zircon-type HfSiO4(101)/monoclinic Te2O5(001) heterostructure, coincidence cell 2
functional: ML-r2SCAN+rVV10 with HSE06 band edges
valence band step from Te2O5 to HfSiO4: 0.6 eV

tetragonal KAlF4(001)/cubic YNiBi(100) heterostructure
functional: ML-r2SCAN+rVV10 with HSE06 band edges
valence band step from YNiBi to KAlF4: -5.9 eV

I-42m Cu2CdGeSe4(103) on I4/mcm Ba3SiO5(112)
functional: ML-r2SCAN+rVV10 with HSE06 band edges
valence band step from Ba3SiO5 to Cu2CdGeSe4: 0.3 eV

cubic perovskite RbCaF3(100)/orthorhombic LaYO3(100) heterostructure
functional: ML-r2SCAN+rVV10 with HSE06 band edges
valence band step from LaYO3 to RbCaF3: -3.5 eV

I-42d AgInSe2(101) on I-42d AgAlSe2(101)
functional: ML-r2SCAN+rVV10 with HSE06 band edges
valence band step from AgAlSe2 to AgInSe2: 0.4 eV

cubic SrTiO3(100)/rhombohedral RbLaO2(10-14) heterostructure
functional: ML-r2SCAN+rVV10 with HSE06 band edges
valence band step from RbLaO2 to SrTiO3: 0.3 eV

LiN3(100) (I4/mcm)/trigonal Te(10-10) heterostructure
functional: ML-r2SCAN+rVV10 with HSE06 band edges
valence band step from Te to LiN3: -1.9 eV

cubic CdF2(110)/orthorhombic ScAlN2(110) [wurtzite (10-10)] heterostructure
functional: ML-r2SCAN+rVV10 with HSE06 band edges
valence band step from ScAlN2 to CdF2: -3.7 eV

β-Li3Sb(111)/rhombohedral KErTe2(0001) heterostructure
functional: ML-r2SCAN+rVV10 with HSE06 band edges
remark: 4f levels left out
valence band step from KErTe2 to Li3Sb: 1.4 eV

orthorhombic YF3(111)/orthorhombic ScAlN2(010) [wurtzite (10-10)] heterostructure
functional: ML-r2SCAN+rVV10 with HSE06 band edges
valence band step from ScAlN2 to YF3: -5.3 eV

F-43m NbFeSb(100) on P3221 SiO2(10-10)
functional: ML-r2SCAN+rVV10 with HSE06 band edges
valence band step from SiO2 to NbFeSb: 3.8 eV

tetragonal Cu2CdSnS4(103)/hexagonal CdSe(11-20) heterostructure, coincidence cell 2
functional: ML-r2SCAN+rVV10 with HSE06 band edges
valence band step from CdSe to Cu2CdSnS4: 0.5 eV

monoclinic Zn2V2O7(021)/trigonal HfS2(0001) heterostructure
functional: ML-r2SCAN+rVV10 with HSE06 band edges
valence band step from HfS2 to Zn2V2O7: -2.0 eV

P4mm PbTiO3(100) on F-43m BP(110)
functional: ML-r2SCAN+rVV10 with HSE06 band edges
valence band step from BP to PbTiO3: -1.2 eV

cubic AlAs(110)/orthorhombic CsO(010) heterostructure
functional: ML-r2SCAN+rVV10 with HSE06 band edges
valence band step from CsO to AlAs: -0.5 eV

hexagonal WS2(0001)/orthorhombic SrHfO3(010) heterostructure
functional: ML-r2SCAN+rVV10 with HSE06 band edges
valence band step from SrHfO3 to WS2: 1.2 eV